monoclinic Ge5Si11 [Cm], point defect La_Ge
functional: ML-r2SCAN with HSE06 band edges
remark: further charges may be stable
ε(0/-1) − E_v: 0.27 eV

tetragonal Ni6InSi(001) surface [P4/mmm]
functional: ML-DFT (r2SCAN)
surface energy per unit area: 1.89 J m-2

non-crystalline Hf0.56Si0.44O0.124N1.251
functional: ML-DFT (r2SCAN)
remark: a learned potential made the glass
total dielectric constant (electronic + ionic): 18.0

Na2S5(110) [Pnma]/Ge4As2Te7(0001) [R-3m] stack
functional: ML-r2SCAN+rVV10 with HSE06 band edges
valence band offset E_v(Na2S5) − E_v(Ge4As2Te7): -0.97 eV

Mn [I-43m], dilute Te solute
functional: ML-DFT (r2SCAN)
enthalpy of dissolution of the solute from its elemental form: 0.14 eV

non-crystalline Si0.63Al0.25Zr0.12O1.25N0.417
functional: ML-r2SCAN+rVV10
remark: a learned potential made the glass
energy of formation: -2.55 eV atom⁻¹

hexagonal beryllium telluride (BeTe) [P63mc], point defect F_Te
functional: an ML model of the study of a defect (r2SCAN+rVV10, against HSE06's band edges, with one trapped carrier's self-interaction removed)
remark: further charges may be stable
defect formation energy for a midgap Fermi level, minimized over the allowed atomic chemical potentials: 3.02 eV

zircon-type ErAsO4, point defect V_O, growth conditions most conducive to defect formation
functional: ML-r2SCAN with HSE06 band edges
remark: further charges may be stable
midgap formation energy: 0.83 eV

monoclinic Ac2Te3O10 [C2/m]
functional: ML-r2SCANh
formation energy: -2.05 eV atom⁻¹

rhombohedral LaNbC2 [R-3m], neutral point defect V_C, C-rich regime
functional: ML-DFT (r2SCAN)
formation energy E_f: -0.13 eV

Sr9Sn3Bi4Sb12 [P-3m1]
functional: ML-DFT (r2SCAN)
formation energy: -0.80 eV atom⁻¹

orthorhombic CoHgBiTe3(100) surface [C2221]
functional: ML-DFT (r2SCAN)
ionisation energy: 4.85 eV

monoclinic Cs2BiSb [C2]
functional: ML-r2SCAN+rVV10
K_0: 11.6 GPa

TaNiAg [P-62m]
functional: ML-DFT (r2SCAN)
plasma frequency: 3.51 eV

rhombohedral Ag7Zr6F31 [R-3]
functional: ML-PBE0
high-frequency dielectric constant: 2.66

La(111)/Sr-ended SrMoO3(001) interface
functional: ML-r2SCAN+rVV10
remark: this method failed a lab check
work of interfacial separation per unit area: 1.43 J m-2

tetragonal TbSF [P4/nmm]
functional: ML-DFT (r2SCAN)
remark: without LO-TO splitting
highest Γ-point phonon frequency: 372 1/cm

monoclinic Sr2BiI [C2/c]
functional: an ML model of an optimally tuned hybrid with spin-orbit coupling
predicted VBM–CBM gap: 1.66 eV

bilayer NbRhTe4
functional: ML-r2SCAN+rVV10
remark: this method failed a lab check
separation work: 0.367 J m-2

non-crystalline 82.7Ta2O5–9.6Ga2O3–7.7MgO (mol%)
functional: ML-r2SCAN with HSE06's shift
remark: a learned potential made the glass; this method failed a lab check
predicted optical gap E_opt from Tauc extrapolation: 4.71 eV

tetragonal Ba3Sr3Ti2O10 [P4/ncc]
functional: ML-hybrid DFT (HSE06)
high-frequency dielectric constant: 3.73

rhombohedral Mg2Bi2H2Se2O13 [R3m]
functional: ML-hybrid DFT (HSE06)
high-frequency dielectric constant: 3.36

tetragonal La8In [I4/mmm]
functional: ML-DFT (r2SCAN)
plasma frequency: 2.98 eV

Ca27SiPdSe9O26 [C2]
functional: ML-B3LYP
predicted VBM–CBM gap: 2.25 eV

RuGe(100) [P213]/Y6WO12(11-20) [R-3] stack
functional: ML-r2SCAN+rVV10 with HSE06 band edges
valence band offset E_v(RuGe) − E_v(Y6WO12): 2.48 eV

tetragonal Ta3Ru2Pd [P4/mmm]
functional: ML-DFT (r2SCAN)
predicted VBM–CBM gap: 0.00 eV

interface between largely disordered CuNb and a-Al2O3, with 2 interfacial O atoms per nm²
functional: ML-DFT (r2SCAN)
remark: a learned potential made the glass
W_sep (unrelaxed): 2.83 J m-2

monoclinic BaY4Si5O17 [P21/m], point defect Zr_Y
functional: ML-hybrid DFT (HSE06)
remark: further charges may be stable
ε(+1/0) − E_v: 5.41 eV

tetragonal Hf4Fe4Ge7(103) surface [I4/mmm]
functional: ML-RPBE
RPBE adsorption energy of H: -0.77 eV

non-crystalline As28Te33Se39
functional: ML-r2SCAN+D3
remark: a learned potential made the glass
predicted band gap excluding tail states: 1.25 eV

tetragonal Co2Re2Al3 [I4/mmm]
functional: ML-r2SCAN, quasi-harmonic to first order
r2SCAN-calculated average linear thermal expansivity at T = 300 K: 7.4 ppm/°C

LiPaUO6 [Pbcn], V on Pa's site
functional: ML-DD-RSH-CAM
remark: further charges may be stable
ε(0/-1) − E_v: 2.35 eV